Surrogate-model predictions

- ScPt(110) deposited on PdSb2(111): ML-estimated r2SCAN+rVV10 work of separation W_sep 2.2 J/m^2
- BaO(100) deposited on PtF4(100): ML-estimated r2SCAN+rVV10 work of separation W_sep 1.3 J/m^2
- Pnma TiB(001) on Fd-3m LaMg2(100): ML-estimated r2SCAN+rVV10 work of separation W_sep 3.1 J/m^2
- Ta2B(001) deposited on SrHCl(001): ML-estimated r2SCAN+rVV10 (remark: this method failed a lab check: work of separation) work of separation W_sep 0.6 J/m^2
- Ni3Ge(110) deposited on Sr2PdO3(001): ML-estimated r2SCAN+rVV10 (remark: this method failed a lab check: work of separation) work of separation W_sep 1.9 J/m^2
- P-6m2 WC(10-10) on P63/mmc Zr(0001): ML-estimated r2SCAN+rVV10 work of separation W_sep 5.5 J/m^2
- R-3m Bi(0001) on Pbam Ru5Si3(010): ML-estimated r2SCAN+rVV10 work of separation W_sep 1.7 J/m^2
- Tc(0001) deposited on CaO2H2(0001): ML-estimated r2SCAN+rVV10 (remark: this method failed a lab check: work of separation) work of separation W_sep 0.5 J/m^2
- P4/mmm MnIr(110) on F-43m GaAs(110): ML-estimated r2SCAN+rVV10 (remark: this method failed a lab check: work of separation) work of separation W_sep 2.6 J/m^2
- HfN(100) deposited on SiSe2(110): ML-estimated r2SCAN+rVV10 (remark: this method failed a lab check: work of separation) work of separation W_sep 0.8 J/m^2
- Nb(110) deposited on YPt3(110): ML-estimated r2SCAN+rVV10 work of separation W_sep 5.1 J/m^2
- NbSb2(20-1) deposited on YAg(110): ML-estimated r2SCAN+rVV10 work of separation W_sep 2.3 J/m^2
- TiC(100) deposited on ZnSe2(110): ML-estimated r2SCAN+rVV10 (remark: this method failed a lab check: work of separation) work of separation W_sep 0.9 J/m^2
- Nd(0001) deposited on LaCd(111): ML-estimated r2SCAN+rVV10 work of separation W_sep 1.7 J/m^2
- Ti8C5(01-15) deposited on BaZnF4(010): ML-estimated r2SCAN+rVV10 (remark: this method failed a lab check: work of separation) work of separation W_sep 0.9 J/m^2
- TiAlN2(001) [rock salt (100)] deposited on Dy2O3(110): ML-estimated r2SCAN+rVV10 (remark: this method failed a lab check: work of separation) work of separation W_sep 2 J/m^2